Machine-learning estimates, not calculations

4H-SiC, Lu_C-Si_C complex by ML-estimated HSE06 -> energy gain upon Lu_C(-1) + Si_C(0) → Lu_C–Si_C(-1) 0.09 eV
silicon, nearest-neighbour pair of B occupying one Si site and interstitial Li by surrogate HSE06 -> Fermi-level-dependent binding energy at mid-gap 0.34 eV
rhombohedral LaAlO3, one B atom in place of a host La atom adjacent to Ti occupying one Al site by ML-HSE06 -> fixed-charge binding energy for B_La(+2) + Ti_Al(+1) → B_La–Ti_Al(+3) 0.21 eV
zinc-blende CdTe (F-43m), Na on Cd's site next to Zr on Cd's site by estimated HSE06 -> binding energy (attraction positive) for Na_Cd(-1) + Zr_Cd(+2) → Na_Cd–Zr_Cd(+1) 0.58 eV
α-Al2O3, Ge on Al's site next to P on O's site by surrogate HSE06 (remark: shallow levels aren't counted) -> thermodynamic charge transition level (+2/+1) from the valence band 2.14 eV
monoclinic ZrO2, single Ta atom replacing Zr and Na at an interstitial site side by side by surrogate HSE06 -> binding energy of the +2 complex -0.08 eV
bixbyite In2O3, V_In-V_In complex by ML-predicted HSE06 (remark: shallow levels aren't counted) -> position of the +1/0 level above the VBM 0.95 eV
β-Ga2O3 (C2/m), vacancy left by a missing O atom directly beside substitutional W on the Ga site by ML-HSE06 -> binding energy for E_F pinned at the conduction band's bottom 0.46 eV
c-BAs, scandium atom occupying a boron site beside substitutional hafnium on the boron sublattice by ML-predicted HSE06 -> defect-pair binding energy for Hf_B(+1) + Sc_B(0) → Hf_B–Sc_B(+1) 0.09 eV
sinoite (Si2N2O), O_N-Sr_Si pair by surrogate HSE06 (remark: shallow levels aren't counted) -> +2/+1 level, VBM-referenced 0.05 eV
germanium, Sn_Ge-V_Ge pair in charge state -2 by ML-predicted r2SCAN -> diffusion barrier 1.15 eV
tetragonal SrTiO3 (I4/mcm), complex of Sn in place of one Sr atom and Sr substituting for O by surrogate HSE06 (remark: shallow levels aren't counted) -> +6/+4 ionization level above the VBM 2 eV
quartz-type GeO2, -2 state of C on the O site paired with a O vacancy by estimated r2SCAN -> kinetic barrier to long-range diffusion 3.42 eV
molybdenite (MoS2) (P63/mmc), Si-on-S substitution and Ti at a site normally held by Mo on neighbouring sites by ML-predicted HSE06 -> binding energy (positive if they attract) (Si_S(0) + Ti_Mo(0) → Si_S–Ti_Mo(0)) 0.62 eV
zinc-blende GaP (F-43m), complex of Ge on the Ga site and a Cu interstitial by ML-predicted HSE06 (remark: shallow levels aren't counted) -> energy of the +2/0 transition below the conduction band bottom 0.8 eV
α-quartz SiO2, Zn-on-Si substitution next to one C atom in place of a host O atom by ML-HSE06 -> defect-pair binding energy for C_O(0) + Zn_Si(-1) → C_O–Zn_Si(-1) 2.7 eV
HfZrO4, +2 state of mobile interstitial Fe, ordered ferroelectric by estimated r2SCAN -> migration barrier 2.27 eV
wurtzite GaN (P63mc), Cl-on-N substitution next to the Mn_Ga substitutional defect by ML-HSE06 -> binding energy for Cl_N(+2) + Mn_Ga(0) → Cl_N–Mn_Ga(+2) 0.59 eV
zircon-type HfSiO4, F on O's site next to Zn on Hf's site by ML-predicted HSE06 -> binding energy associated with F_O(+1) + Zn_Hf(-1) → F_O–Zn_Hf(0) 1.04 eV
wurtzite AlN (P63mc), Ti-on-Al substitution immediately neighbouring Sn on the Al sublattice by estimated HSE06 (remark: shallow levels aren't counted) -> ε(0/-1) above the valence band maximum 4.3 eV
In0.5Ga0.5As, with In and Ga in alternate (001) planes (the real alloy is mostly random), 1NN complex of the Be_Ga substitutional defect with a single Ba atom replacing Ga by estimated HSE06 (remark: shallow levels aren't counted) -> position of the -1/-2 level above the VBM 0.62 eV
monoclinic HfO2 (P21/c), Ba_Hf-Co_i pair by ML-estimated HSE06 (remark: shallow levels aren't counted) -> position of the 0/-1 level above the VBM 3.27 eV
crystalline InGaZnO4, with Ga and Zn ordered in rows, Re_Zn-F_i pair by ML-predicted HSE06 (remark: shallow levels aren't counted) -> +3/+2 thermodynamic level (from VBM) 1.32 eV
BN (F-43m), diffusing Cu interstitials with charge 0, zinc-blende by ML-estimated HSE06 -> kinetic barrier to long-range diffusion 0.66 eV
rutile SnO2, As_Sn-Li_i complex by ML-estimated HSE06 -> binding energy of the 0 complex 0.89 eV
zinc-blende AlAs, complex of Ge at an Al site and substitutional Li on the Al sublattice by ML-estimated HSE06 (remark: shallow levels aren't counted) -> 0/-1 level, VBM-referenced 0.43 eV
BeO (P63mc), interstitially diffusing Zr with charge +4, wurtzite by ML-estimated HSE06 -> activation energy for migration 2.9 eV
zinc-blende GaSb, interstitial Br atoms carrying total charge -1 by surrogate r2SCAN -> migration barrier 1.03 eV
beta-Si3N4, Sn at a Si site next to an extra, interstitial C atom by ML-predicted HSE06 -> neutral binding energy 0.47 eV
Cu2O (Pn-3m), complex of a single Cu vacancy and Si occupying one Cu site at nearest-neighbour separation by ML-HSE06 -> binding energy of the complex formed via Si_Cu(+1) + v_Cu(-1) → Si_Cu–v_Cu(0) 0.88 eV
wurtzite ZnO (P63mc), nearest-neighbour pair of a single Li atom replacing Zn and the Cr_i defect by ML-HSE06 (remark: shallow levels aren't counted) -> CBM-referenced depth of ε(+2/+1) 1.36 eV
ZrSiO4 (I41/amd), S migration by the vacancy mechanism, zircon-type, on O's site, paired with a vacancy of O, charge +2 by surrogate r2SCAN -> migration barrier 2.39 eV